Surrogate-model predictions

Calculations on the Pd2Si(0001) [P-62m]/Ta2C(0001) [P-3m1] interface with ML-r2SCAN+rVV10 yield a work of separation of 4.73 J/m².
Calculations on the LuPd(100) [Pm-3m]/MnSb(10-10) [P63/mmc] interface with ML-r2SCAN+rVV10 yield a work of separation of 2.45 J/m².